Machine-learning estimates, not calculations

Within ML-r2SCAN+rVV10, P63/mmc Co(10-11) on Fm-3m LiCl(100) (remark: this method failed a lab check: work of separation) is found to have a work per unit area to separate the interface into two free surfaces of 0.43 J m-2.

tetragonal Nb₃Si₂(100) grown on tetragonal LaOF(101) was studied in ML-r2SCAN+rVV10 (remark: this method failed a lab check: work of separation), where its work per unit area to separate the interface into two free surfaces equals 1.35 J m-2.

Within ML-r2SCAN+rVV10, cubic HoTl(100) grown on trigonal HfSe₂(0001) (remark: this method failed a lab check: work of separation) is found to have a work per unit area to separate the interface into two free surfaces of 1.69 J m-2.

Within ML-r2SCAN+rVV10, orthorhombic NdBO₃(101) grown on cubic Cs₂PtCl₆(100) is found to have a work per unit area to separate the interface into two free surfaces of 0.32 J m-2.

Within ML-r2SCAN+rVV10, Pm-3m TmAu(110) on Imma BaPbO3(121) (remark: this method failed a lab check: work of separation) is found to have a work per unit area to separate the interface into two free surfaces of 3.55 J m-2.

Within ML-r2SCAN+rVV10, cubic Nb₃Pt(100) grown on tetragonal Ca₃BN₃(110) (remark: this method failed a lab check: work of separation) is found to have a work per unit area to separate the interface into two free surfaces of 2.34 J m-2.

Within ML-r2SCAN+rVV10, hexagonal Mg(0001) grown on orthorhombic Ru₂Si(100) is found to have a work per unit area to separate the interface into two free surfaces of 3.38 J m-2.

TiSi₂(021) [Cmcm] grown on tetragonal Ga₂AsP(112) [zincblende (110)] was studied in ML-r2SCAN+rVV10 (remark: this method failed a lab check: work of separation), where its work per unit area to separate the interface into two free surfaces equals 1.42 J m-2.

rhombohedral KNdTe₂(0001) grown on orthorhombic As₂SO₆(001) was studied in ML-r2SCAN+rVV10, where its work per unit area to separate the interface into two free surfaces equals 0.58 J m-2.

Within ML-r2SCAN+rVV10, cubic Ir(111) grown on orthorhombic SrGa₂Te₄(010) (remark: this method failed a lab check: work of separation) is found to have a work per unit area to separate the interface into two free surfaces of 1.11 J m-2.

tetragonal In(110) grown on hexagonal TiSe(101̄0) was studied in ML-r2SCAN+rVV10, where its work per unit area to separate the interface into two free surfaces equals 0.93 J m-2.

Within ML-r2SCAN+rVV10, orthorhombic InPO₄(011) grown on orthorhombic Ge₂ON₂(110) is found to have a work per unit area to separate the interface into two free surfaces of 1.47 J m-2.